Approximate values: calculated results with some random noise added.

This section concerns Co dissolved in Cu at 550 K, whose intergranular segregation free energy in approximate r2SCAN is about -0.12 eV.
For the intergranular segregation free energy of Cu dissolved in Ni at 600 K, approximate r2SCAN yields about -0.2 eV.
Density functional theory with approximate r2SCAN puts the intergranular segregation free energy for Ni dissolved in Rh at 450 K at about -0.10 eV.
The table lists the approximate r2SCAN intergranular segregation free energy for In in W at 750 K as about -1.5 eV.
Approximate r2SCAN puts the intergranular segregation free energy for N dissolved in W at 400 K at -2.8 eV.
The entry for Co dissolved in Ni at 400 K records the approximate r2SCAN intergranular segregation free energy as -0.14 eV.
Approximate r2SCAN intergranular segregation free energy for Se dissolved in Ta at 600 K: -2.81 eV.
Density functional theory with approximate r2SCAN puts the intergranular segregation free energy for Cl in Rh at 650 K at about -1.4 eV.
The value we adopt for the approximate r2SCAN intergranular segregation free energy of zinc in hexagonal close-packed cobalt at 400 K is about -0.05 eV.
Note that the approximate r2SCAN intergranular segregation free energy for P dissolved in Rh at 800 K is -1.47 eV.
Note on N dissolved in Ag at 400 K: intergranular segregation free energy with approximate r2SCAN is -0.23 eV.
In approximate r2SCAN, the intergranular segregation free energy associated with Sc dissolved in Pd at 900 K is 0.1 eV.
Going by approximate r2SCAN, the intergranular segregation free energy for P in hcp Co at 800 K should be about 0.01 eV.
The short answer is that the approximate r2SCAN intergranular segregation free energy for S dissolved in Co at 700 K is -1.4 eV.
Estimated intergranular segregation free energy for platinum in hexagonal close-packed cobalt at 800 K (approximate r2SCAN): about -0.09 eV.
Note that the approximate r2SCAN intergranular segregation free energy for F in Ru at 650 K is -1.8 eV.
The approximate r2SCAN prediction for the intergranular segregation free energy of Zn dissolved in Al at 850 K is -0.28 eV.
